In place of calculations or measurements, all entries below give a machine-learned model's estimate of what the named method would yield. Some random noise has been added.

The ML-estimated r2SCAN+rVV10 work of separation (relaxed separated slabs minus the joined interface, per unit area, with the impurity on its preferred side) for the iron (110)-on-delafossite-structured PdCoO2 (01-12) interface carrying 2.3e14 chromium atoms per square centimetre (remark: this method has passed no lab check, and failed one on pairs that react) is about 3.18 J m⁻².
For reference, the ML-estimated r2SCAN+rVV10 interfacial work of separation (both surfaces relaxed, impurity retained by the one that binds it more strongly) for MnP-structured nickel germanide (011) coated with copper (111), with 2.8 atoms of oxygen per square nanometre at the boundary (remark: this method has passed no lab check, and failed one on pairs that react) is 2.2 J m⁻².
Based on ML-estimated HSE06 hybrid DFT, the binding energy of the added interstitial for the sulfur interstitial trapped by a dopant-vacancy complex of composition SeV in diamond-cubic Ge (Fd-3m) (remark: all defects neutral) is estimated at 3.2 eV.
We report the ML-estimated HSE06 hybrid DFT binding energy (energy released on pairing) for neutral pair from neutral constituents for Ni at the B position paired with N in an interstitial position in zinc-blende BAs as 1.3 eV.
For the Eb (energy released on pairing) for neutral defects for the H_{i}–Fe_{C} pair in C (carbon) (Fd-3m, cubic), the ML-estimated HSE06 hybrid DFT value is 3.8 eV.
If ML-estimated r2SCAN meta-GGA is used for titanium at an interstitial site sitting between the scandium monosilicide film and the silicon (111) surface (remark: an idealized interface), the resulting segregation energy (energy change on moving the dopant from inside the semiconductor to its most stable interface site) is about -1.10 eV.
We consider a single phosphorus atom replacing Si at the plane of contact between Hf5Ga3 and SiGe (110) (remark: an idealized interface), for which the ML-estimated r2SCAN meta-GGA interfacial segregation energy (energy at the preferred interface site, taking the semiconductor interior as zero) is -1.1 eV.
The ML-estimated r2SCAN+rVV10 interfacial work of separation (both surfaces relaxed, impurity retained by the one that binds it more strongly) for bismuth (0001) on tantalum nitride (10-10) (tungsten carbide type) with fluorine impurities at 4.9e14 cm⁻² trapped beneath the film (remark: this method has passed no lab check, and failed one on pairs that react) is 0.6 J m⁻².
This section concerns interstitial ruthenium located at the silicon (001)/a-Y0.8Al0.2O1.5 boundary (remark: an idealized interface; a learned potential made the glass), whose interfacial segregation energy (energy at the preferred interface site, taking the semiconductor interior as zero) in ML-estimated r2SCAN meta-GGA is -0.2 eV.
[ML-estimated HSE06 hybrid DFT] The binding energy (positive if they attract) (between neutral defects) for the Hf–Sc complex (Hf_i–Sc_i) in silicon is about 1.4 eV.
According to ML-estimated r2SCAN meta-GGA, the best-site segregation energy (interface minus semiconductor interior) for an interstitial nitrogen atom at the interface that germanium (110) forms with trinickel silicide (remark: an idealized interface) equals -1.60 eV.
As for the Y5Ge3/silicon (111) heterointerface hosting the carbon interstitial (remark: an idealized interface), the best-site segregation energy (interface minus semiconductor interior) with ML-estimated r2SCAN meta-GGA comes out at -3.2 eV.
The ML-estimated HSE06 hybrid DFT value of the pair binding energy for neutral defects (> 0 is attractive) for the complex formed by a vacancy on the Ge sublattice and a Na substitutional on Ge in zinc-blende SiGe (ordered alloy structure) is 2.3 eV.
System: Bi on Al's site next to Hf on Al's site in alpha-Al2O3 (R-3c); functional: ML-estimated HSE06 hybrid DFT; association energy for neutral defects (energy released on pairing): 1.6 eV.
For a F interstitial defect neighboring a Mo atom occupying a Ga lattice site (F_{i}–Mo_{Ga}) in CuAu-type InGaAs2 (an ordered alloy), the binding energy (positive if they attract) (between neutral defects) at the ML-estimated HSE06 hybrid DFT level of theory is 1.34 eV.
Evaluating the segregation energy (minimum dopant energy over interface sites minus its energy within the semiconductor) for sulfur on the Ge sublattice at the germanium (111) face beneath a layer of bismuth (arsenic type) (remark: an idealized interface) with ML-estimated r2SCAN meta-GGA gives about -1.7 eV.
ML-estimated HSE06 hybrid DFT | the complex formed by an interstitial tungsten atom and barium on the gallium site in beta-gallium(III) oxide (No. 12) | binding energy (positive if they attract) (between neutral defects) | 4.5 eV
Within the ML-estimated r2SCAN meta-GGA approximation, the film-substrate work of separation (including relaxation, with the impurity remaining on the surface where it is more stable) for a layer of rhodium (111) on a substrate of FeB-structured titanium monosilicide (110) with 8.1e14 atoms/cm² of oxygen sandwiched between them (remark: not checked against measurements) takes the value 2.84 J m⁻².
